Neither calculated nor measured, every value below is a machine-learned model's estimate of what the named method would find. Some random noise has been added.

In ML-r2SCAN, the segregation energy per dopant atom associated with In occupying one Si site placed at the V5Si3-on-SiGe(001) interface (remark: an idealized interface) is -0.2 eV.
Entry for Ag(111) on α-cristobalite-type SiO2(101) with Cl at an areal density of 2.4 nm^-2 between them (remark: this method failed a lab check: a work of adhesion's change between two substrates): ML-r2SCAN+rVV10 film-substrate work of separation (including relaxation, with the impurity remaining on the surface where it is more stable) = 0.58 J/m².
Going by ML-HSE06, the binding energy (cost of moving the two defects far apart, all species neutral) for the nearest-neighbour configuration of the Pt_Si substitutional defect and N at a site normally held by Si in SiGe, ordered as zinc blende (the real alloy is random) should be 1.3 eV.
In the case of one Cu atom in an interstitial position at the interface of Si(111) with an overlayer of Pt (remark: an idealized interface), the best-site segregation energy (interface minus semiconductor interior) from ML-r2SCAN is about -1.9 eV.
Checked the ML-HSE06 binding energy (separated minus paired, all defects neutral) for β-Si3N4 with one Be atom in place of a host Si atom sitting right next to In at a site normally held by Si and got about 1.2 eV.
For a system consisting of an interstitial S atom directly beside one Nb atom in an interstitial position in SiGe (F-43m) (remark: all defects neutral), the ML-HSE06 defect-defect binding energy is about 0.8 eV.
